Machine-learning estimates, not calculations

compound  method  remark  ideal work of separation [J/m²]
gold (111)/lanthanum oxybromide (001) interface  ML-predicted r²SCAN+rVV10  this method failed a lab check: a work of adhesion's change between two substrates  0.38
Fd-3m LaRh2(110) on Fm-3m HfN(100)  ML-predicted r²SCAN+rVV10  -  3.09
RbDyO2 (0001)/selenium (10-10) interface  ML-predicted r²SCAN+rVV10  -  0.5
HfW2 (111)/4H silicon carbide (0001)B interface  ML-predicted r²SCAN+rVV10  this method failed a lab check: work of separation  5.65
niobium monoboride (111)/BaMg2Bi2 (10-11) interface  ML-predicted r²SCAN+rVV10  this method failed a lab check: work of separation  1.63
YbHg (100)/magnesium chloride (0001) interface  ML-predicted r²SCAN+rVV10  this method failed a lab check: work of separation  0.36
platinum (111)/magnesium antimonate (001) interface  ML-predicted r²SCAN+rVV10  this method failed a lab check: work of separation  2.18
titanium disilicide (001) (Fddd)/Mo2GaC (0001) interface  ML-predicted r²SCAN+rVV10  -  4.87
Pnma NiSi(011) on P4/nmm AgLaOS(001)  ML-predicted r²SCAN+rVV10  this method failed a lab check: work of separation  2.01
Zr5Al3C (10-10)/AuSn (10-10) interface  ML-predicted r²SCAN+rVV10  -  2.85
potassium zinc fluoride (110)/cubic cadmium sulfide (110) interface  ML-predicted r²SCAN+rVV10  -  0.87
Fm-3m Co2MnSn(110) on Ia-3 In2O3(110)  ML-predicted r²SCAN+rVV10  this method failed a lab check: work of separation  1.97
P42/mnm CrO2(100) on P-3m1 SrMg2N2(10-11)  ML-predicted r²SCAN+rVV10  this method failed a lab check: work of separation  1.72
Im-3m W(111) on P6/mmm SrPd5(0001)  ML-predicted r²SCAN+rVV10  -  4.62
I4/mcm Co2B(211) on P21/c MoO2(10-1)  ML-predicted r²SCAN+rVV10  -  1.8
ScAlN2 (010) [wurtzite (10-10)]/AlInP2 (100) [zincblende (110)] interface  ML-predicted r²SCAN+rVV10  -  1.51
P-4m2 CdZnTe2(001) [zincblende (100)] on Fm-3m Li3Sb(100)  ML-predicted r²SCAN+rVV10  -  1.49
Fd-3m YPt2(100) on Pm-3m CuAu3(110)  ML-predicted r²SCAN+rVV10  -  3.32
iron monostannide (10-10)/magnesium antimonide (0001) interface  ML-predicted r²SCAN+rVV10  this method failed a lab check: work of separation  1.01
LaPd3 (110)/zinc tin arsenide (110) interface  ML-predicted r²SCAN+rVV10  this method failed a lab check: work of separation  2.23
ThIr5 (0001)/lanthanum bromide (11-20) interface  ML-predicted r²SCAN+rVV10  this method failed a lab check: work of separation  0.83
YPd3 (111)/copper(II) sulfide (0001) interface  ML-predicted r²SCAN+rVV10  -  2.13
titanium (10-10)/hafnium dihydride (112) interface  ML-predicted r²SCAN+rVV10  -  3.38
bcc tungsten (110)/copper germanium telluride (010) interface  ML-predicted r²SCAN+rVV10  -  2.35
LaPb3 (111)/Zr3AlN (001) interface  ML-predicted r²SCAN+rVV10  -  2.2
zinc tin phosphide (110)/lanthanum oxyfluoride (100) interface  ML-predicted r²SCAN+rVV10  -  1.35
Pm-3m TmAu(111) on R-3m PtCoO2(0001)  ML-predicted r²SCAN+rVV10  -  5.03
TaNi3 (010)/NbIr3 (100) interface  ML-predicted r²SCAN+rVV10  -  5.2
aluminum (111)/C54-type titanium disilicide (001) interface  ML-predicted r²SCAN+rVV10  this method has passed no lab check, and failed one on pairs that react  2.4
In6WO12 (0001)/hexagonal molybdenum ditelluride (0001) interface  ML-predicted r²SCAN+rVV10  -  0.44
Zr5Si3 (10-10)/ruthenium diantimonide (110) interface  ML-predicted r²SCAN+rVV10  this method failed a lab check: work of separation  2.73
titanium (0001)/hafnium monosilicide (111) interface  ML-predicted r²SCAN+rVV10  this method has passed no lab check, and failed one on pairs that react  4.13